Surrogate-model predictions

| Crystal | Theory | Ideal work of separation (W_sep) [J/m2] |
|---|---|---|
| NaCl-type NdTe(100)/marcasite-type CuSe2(101) | surrogate r²SCAN+rVV10 | 1.47 |